* largely disordered AgAl on a-SiO₂: ML-r2SCAN (remark: a learned potential made the glass; this method failed a lab check) effective work function (EWF) 3.92 eV
* Ti2W2SC3 [P63/mmc], (11-20) surface: ML-r2SCAN E_surf 2.21 J/m^2
* Mg1 Se1 [Fm3̄m]: ML-HSE06 predicted bandgap 2.70 eV
* N1 O15 Sc11 [P1]: ML-r2SCAN (remark: without LO-TO splitting) highest-frequency Γ mode without LO–TO splitting 701 1/cm
* film of Sc₂Pt on CdSe(101̄0): ML-r2SCAN with HSE06 band edges (remark: this method failed a lab check) Ec − EF at the interface -0.31 eV
* orthorhombic Ni₂Si(001)/trigonal PtS₂(0001): ML-r2SCAN+rVV10 with HSE06 band edges (remark: this method failed a lab check) Ec − EF at the interface 0.57 eV
* P4/nmm SrHCl(001) on P63/mmc Nd(0001): ML-r2SCAN+rVV10 (remark: this method failed a lab check) work of separation W_sep 0.77 J/m^2
* Ca1 Cd1 Ge2 O6 [C2/c]: ML-HSE06 predicted bandgap 4.13 eV
* Re(0001)/HfO₂(110) (polar orthorhombic hafnia structure): ML-r2SCAN+rVV10 with HSE06 band edges Ec − EF at the interface 2.58 eV
* GaN covered by a-Co₀.₆Al₀.₄O₀.₉₁N₀.₃₉: ML-r2SCAN with hybrid band edges (remark: a learned potential made the glass; this method failed a lab check) electron tunneling barrier 1.15 eV
* amorphous Cr69Hf26Si5 oxide: ML-r2SCAN with HSE06's shift (remark: a learned potential made the glass; this method failed a lab check) predicted Eg (Tauc) 3.85 eV
* Ge4TeSe3 [R3m]: ML-r2SCAN+rVV10 mean linear CTE at room temperature 12.5 ppm/K
* Sc2CrBiO8 [P21]: ML-r2SCAN+U average electron effective mass 3.2 m_0
* Hf2 Nd1 Te9 Ti2 [P2₁]: ML-r2SCAN+rVV10 (remark: 4f levels left out) predicted bandgap 0.00 eV
* rhombohedral SrCN₂(011̄2)/rhombohedral ZnPdF₆(011̄2) interface: ML-r2SCAN+rVV10 (remark: this method failed a lab check) work of separation W_sep 0.83 J/m^2
* Ba15Sr5Mn4S24 [C2/m]: ML-r2SCAN+rVV10 and HSE06 low-frequency dielectric constant 12.2
* NaCuTiS3 [Pnma], Cu vacancy: ML-r2SCAN with HSE06 band edges (remark: further charges may be stable) acceptor level (−/0) above Ev 0.08 eV
* Ga4 Mo1 Ni4 O16 Se3 [Imma]: ML-r2SCAN+U (remark: without LO-TO splitting) highest-frequency Γ mode without LO–TO splitting 800 1/cm
* a-As₂₄Ge₄₅Se₂₃Te₈: ML-r2SCAN+rVV10 (remark: a learned potential made the glass) ΔE_form 0.01 eV/atom
* B4 Ni13 Sc4 [Cmmm]: ML-r2SCAN shear modulus μ 90 GPa
* KInTe2 [I4/mcm]: ML-r2SCAN direction-averaged phonon thermal conductivity of the isotopically pure crystal at room temperature from the Boltzmann transport equation with r2SCAN 1.44 W/mK
* H2 O4 S1 [R3̄], at 300 K: ML-r2SCAN isotopically pure lattice thermal conductivity 1.74 W/mK
* Ta impurity in Ni at T = 550 K: ML-r2SCAN segregation free energy at grain boundaries (ΔF_seg) -0.51 eV
* amorphous Ta oxynitride with 60% N: ML-r2SCAN (remark: a learned potential made the glass) ε(0) 26.5